compound & space group & case & functional & median group velocity of heat-carrying phonons [km s⁻¹] \\
\hline
CsMgF3 (caesium magnesium fluoride) & P63/mmc & calculated at 300 K & ML-DFT (r2SCAN) & 2.37 \\
BGaO4Sn & Pnma & calculated at 300 K & ML-r2SCAN+U & 2.86 \\
CrS4UZn & Imma & calculated at 300 K & ML-DFT (r2SCAN) & 2.32 \\
Br12Cl8HgPbRb4 & P63/mmc & calculated at 300 K & ML-r2SCAN+rVV10 & 1.163 \\
CoO7Y4 & Cmcm & calculated at 300 K & ML-r2SCAN+U & 3.33 \\
La2InScO6 & C2/m & at 300 K & ML-DFT (r2SCAN) & 2.90 \\
B9Lu3O25Pa2Sr2 & P213 & calculated at 300 K & ML-DFT (r2SCAN) & 2.38 \\
GaPSZn & R3m & calculated at 300 K & ML-DFT (r2SCAN) & 3.03 \\
KCr5Se8 & C2/m & at 300 K & ML-DFT (r2SCAN) & 1.91 \\
Cs6Ag4Mo3S14 & I41/amd & at 300 K & ML-r2SCAN+rVV10 & 1.33 \\
CsNaMn4Al2Te8 & Cmcm & at 300 K & ML-r2SCAN+rVV10 & 1.25 \\
Be2CaO6Se & C2/c & calculated at 300 K & ML-DFT (r2SCAN) & 4.24 \\
As12BiGa13 & R3 & calculated at 300 K & ML-DFT (r2SCAN) & 2.41 \\
Mg2P4Sc2Sr & Cm & calculated at 300 K & ML-DFT (r2SCAN) & 3.07 \\
As2In4SeSn & I-42m & calculated at 300 K & ML-r2SCAN+rVV10 & 1.88 \\
F6LaSm & R-3 & calculated at 300 K & ML-r2SCAN+U & 2.18 \\